Estimated by a model fitted to DFT

m-hafnia, B_Hf–Ni_Hf by ML-HSE -> complex binding energy (neutral defects, > 0 is attractive) 1.04 eV